Surrogate-model predictions

ML-estimated HSE06 gives the N_O-W_Sn complex in rutile SnO2 (remark: shallow levels aren't counted) a +2/+1 thermodynamic level below the CBM of 1.89 eV. ML-HSE06 gives the Sc_Ga-O_i pair in β-Ga2O3 (remark: shallow levels aren't counted) an energy of the +2/+1 transition below the conduction band bottom of 3.63 eV. estimated HSE06 gives W at a site normally held by Si next to W at a site normally held by Si in 3C-SiC (remark: shallow levels aren't counted) a +3/+2 thermodynamic level below the CBM of 1.87 eV. ML-HSE06 predicts that a Cu interstitial beside a vacancy on the Al site in alpha-Al2O3 (R-3c) (remark: shallow levels aren't counted) has a depth of the +1/0 level below the CBM of 7.01 eV. estimated HSE06 predicts that W substituting for Hf and interstitial Cu side by side in HfZrO4 (Pc) (an ordered alloy) (remark: shallow levels aren't counted) has an energy of the +1/0 transition below the conduction band bottom of 1.14 eV. ML-predicted HSE06 predicts that Si at a N site beside substitutional N on the B sublattice in hexagonal BN (remark: shallow levels aren't counted) has a +3/+2 thermodynamic level below the CBM of 5.54 eV. ML-predicted HSE06 gives one H atom in an interstitial position immediately neighbouring the W_i defect in 2H-WSe2 (P63/mmc) (remark: shallow levels aren't counted) a distance of the 0/-1 level below the conduction band of 0.11 eV. estimated HSE06 gives the Fe_Mg substitutional defect directly beside a vacancy on the O sublattice in MgO (Fm-3m) (remark: shallow levels aren't counted) a transition level below conduction band (-1/-2) of 0.05 eV. estimated HSE06 gives Ga on P's site next to Sn on In's site in zinc-blende InP (F-43m) (remark: shallow levels aren't counted) a 0/-1 level below the conduction band minimum of 0.54 eV. estimated HSE06 predicts that As on Hf's site next to N on O's site in monoclinic HfO2 (P21/c) (remark: shallow levels aren't counted) has a +5/+4 transition level relative to the CBM (downward) of 5.25 eV. ML-HSE06 predicts that substitutional Sn on the La site adjacent to the Sr-on-La substitution in hexagonal La2O3 (remark: shallow levels aren't counted) has a charge transition level (+1/0) below the conduction band minimum of 4.68 eV. ML-HSE06 predicts that Ca on Al's site next to interstitial Li in wurtzite AlN (remark: shallow levels aren't counted) has a ε(+1/0) measured down from the conduction band edge of 4.97 eV. ML-HSE06 gives magnesium in place of one silicon atom next to an extra, interstitial oxygen atom in α-quartz SiO2 (remark: shallow levels aren't counted) a distance of the +1/0 level below the conduction band of 6.41 eV. estimated HSE06 predicts that Mg on the Si site paired with Zn at a Hf site in zircon-type HfSiO4 (remark: shallow levels aren't counted) has a depth of the +1/0 level below the CBM of 6.71 eV. ML-estimated HSE06 gives the Be_Zr-W_Zr complex in monoclinic ZrO2 (remark: shallow levels aren't counted) a charge transition level (-1/-2) below the conduction band minimum of 1.19 eV. surrogate HSE06 gives scandium in place of one gallium atom paired with a Sr_Ga substitution in wurtzite GaN (remark: shallow levels aren't counted) a transition level below conduction band (0/-1) of 2.52 eV. ML-estimated HSE06 predicts that the nearest-neighbour configuration of the V_F defect and Br at a site normally held by F in CaF2 (Fm-3m) (remark: shallow levels aren't counted) has a E_C − ε(+3/+2) of 8.57 eV. estimated HSE06 gives a Cl_S substitution paired with an extra, interstitial Be atom in molybdenite (MoS2) (P63/mmc) (remark: shallow levels aren't counted) a ε(+1/0) measured down from the conduction band edge of 0.33 eV. estimated HSE06 predicts that the F_As-Li_Ga complex in ZB GaAs (remark: shallow levels aren't counted) has a transition level below conduction band (0/-2) of 0.1 eV. surrogate HSE06 predicts that a complex of an Al atom occupying a Ga site and Sr substituting for Ga in InGaZnO4 (P2/m) (an ordered alloy) (remark: shallow levels aren't counted) has a charge transition level (0/-1) below the conduction band minimum of 2.23 eV. estimated HSE06 predicts that the B_C-N_i complex in diamond (C) (remark: shallow levels aren't counted) has a depth of the -1/-2 level below the CBM of 0.77 eV. ML-predicted HSE06 predicts that N at an interstitial site immediately neighbouring one Ge atom in place of a host Zn atom in zinc-blende ZnS (remark: shallow levels aren't counted) has a transition level below conduction band (+2/+1) of 3.26 eV. ML-predicted HSE06 predicts that an extra, interstitial Cu atom beside a Cr interstitial in bixbyite Sc2O3 (remark: shallow levels aren't counted) has a charge transition level (+1/-1) below the conduction band minimum of 0.81 eV. estimated HSE06 gives H on Ge's site next to interstitial N in diamond-cubic Ge (Fd-3m) (remark: shallow levels aren't counted) a depth of the -1/-2 level below the CBM of 0.68 eV. ML-estimated HSE06 gives a nearest-neighbor pair of a Si_Cd substitution and an In atom occupying a Cd site in sphalerite-type CdTe (remark: shallow levels aren't counted) a ε(+3/+1) measured down from the conduction band edge of 0.51 eV. ML-HSE06 predicts that Ge on the Ga sublattice immediately neighbouring S occupying one P site in 3C-GaP (remark: shallow levels aren't counted) has an energy of the +2/0 transition below the conduction band bottom of 0.44 eV.